Machine-learning estimates for known or invented materials (not simulated directly):

ML-r2SCAN+rVV10 with HSE06 band edges run on Cmce Bi2TeO6(110) on R-3m AgScO2(0001) finished: valence offset (film less substrate) = -1.3 eV
ML-r2SCAN+rVV10 with HSE06 band edges run on orthorhombic SrCO3(100)/orthorhombic BaGeO3(001) heterointerface finished: valence offset (film less substrate) = 0.3 eV
ML-r2SCAN+rVV10 with HSE06 band edges run on columbite CaNb2O6(100)/tetragonal CuInS2(110) heterointerface finished: valence offset (film less substrate) = -2.2 eV
ML-r2SCAN+rVV10 with HSE06 band edges run on rhombohedral InF3(01-12)/wurtz-stannite AgCd2GaS4(010) heterointerface finished: valence offset (film less substrate) = -4.1 eV
ML-r2SCAN+rVV10 with HSE06 band edges run on I-42d MgGeAs2(100) on Fd-3m Ge(100) finished: valence offset (film less substrate) = -0.7 eV
ML-r2SCAN+rVV10 with HSE06 band edges run on tetragonal Ga2AsP(112) [zincblende (110)]/rhombohedral RbNdS2(10-11) heterointerface (remark: 4f levels left out) finished: valence offset (film less substrate) = 1.3 eV
ML-r2SCAN+rVV10 with HSE06 band edges run on hexagonal CuScO2(11-20)/half-Heusler LiAlSi(100) heterointerface finished: valence offset (film less substrate) = -2.2 eV
ML-r2SCAN+rVV10 with HSE06 band edges run on Pca21 HfO2(110) on P21/m ZrS3(001) finished: valence offset (film less substrate) = 0.0 eV
ML-r2SCAN+rVV10 with HSE06 band edges run on cubic Rb2Se(111)/trigonal La2O3(0001) heterointerface finished: valence offset (film less substrate) = 1.8 eV
ML-r2SCAN+rVV10 with HSE06 band edges run on R-3 ZnGeO3(0001) on P-3m1 ZrS2(0001) finished: valence offset (film less substrate) = 0.0 eV
ML-r2SCAN+rVV10 with HSE06 band edges run on cubic ScF3(110)/hexagonal InN(11-20) heterointerface finished: valence offset (film less substrate) = -4.3 eV
ML-r2SCAN+rVV10 with HSE06 band edges run on Immm LiC(101) on Fm-3m NaI(100) finished: valence offset (film less substrate) = -0.7 eV
ML-r2SCAN+rVV10 with HSE06 band edges run on TiO2(100) [P4_2/mnm]/tetragonal ZnSnAs2(101) heterointerface finished: valence offset (film less substrate) = -2.8 eV
ML-r2SCAN+rVV10 with HSE06 band edges run on cubic CaTe(100)/cubic InP(110) heterointerface, fit 3 finished: valence offset (film less substrate) = 0.2 eV
ML-r2SCAN+rVV10 with HSE06 band edges run on rhombohedral MoS2(0001)/cubic GaAs(110) heterointerface, fit 3 finished: valence offset (film less substrate) = -0.4 eV
ML-r2SCAN+rVV10 with HSE06 band edges run on triclinic HfZrO4(101) [baddeleyite (-101)]/cubic GeTe(100) heterointerface finished: valence offset (film less substrate) = -4.0 eV
ML-r2SCAN+rVV10 with HSE06 band edges run on tetragonal AgInS2(101)/tetragonal AgAlS2(101) heterointerface finished: valence offset (film less substrate) = 0.4 eV
ML-r2SCAN+rVV10 with HSE06 band edges run on R-3m CuAlO2(01-12) on P42/mnm TiO2(110) finished: valence offset (film less substrate) = 1.9 eV
ML-r2SCAN+rVV10 with HSE06 band edges run on rhombohedral NaErS2(0001)/rhombohedral TlErS2(0001) heterointerface (remark: 4f levels left out) finished: valence offset (film less substrate) = -1.3 eV
ML-r2SCAN+rVV10 with HSE06 band edges run on tetragonal AgGaSe2(103)/trigonal Ge2Sb2Te5(0001) heterointerface finished: valence offset (film less substrate) = -0.7 eV
ML-r2SCAN+rVV10 with HSE06 band edges run on tetragonal AlGaAs2(100) [zincblende (110)]/cubic CeO2(110) heterointerface finished: valence offset (film less substrate) = 2.7 eV
ML-r2SCAN+rVV10 with HSE06 band edges run on cubic ZnSe(111)A/tetragonal SrO2(001) heterointerface finished: valence offset (film less substrate) = 1.5 eV
ML-r2SCAN+rVV10 with HSE06 band edges run on Fm-3m CaS(100) on F-43m VFeSb(110) finished: valence offset (film less substrate) = -1.9 eV
ML-r2SCAN+rVV10 with HSE06 band edges run on tetragonal Ba2HfS4(001)/trigonal SiO2(01-11) heterointerface finished: valence offset (film less substrate) = 2.4 eV